Machine-learning estimates

## strontium magnesium platinum oxide (Sr<sub>3</sub>MgPtO<sub>6</sub>) [R-3c], point defect Al<sub>O</sub>
ML-HSE results
remark: further charges may be stable
transition level above valence band (0/-1): 2.64 eV

## InGaAlSb3 [Imm2], Ge on Sb's site
ML-DD-RSH-CAM results
remark: further charges may be stable
transition level above valence band (0/-1): 0.00 eV

## Cu<sub>2</sub>CdSiSe<sub>2</sub>S<sub>2</sub> [C2], point defect N<sub>Se</sub>
ML-r2SCAN with HSE06 band edges results
remark: further charges may be stable
transition level above valence band (0/-1): 0.48 eV

## potassium silver niobium sulfide (K<sub>2</sub>AgNbS<sub>4</sub>) [Fddd], point defect Nb<sub>Ag</sub>
ML-r2SCAN+rVV10 with HSE06 band edges results
remark: further charges may be stable
transition level above valence band (0/-1): 2.89 eV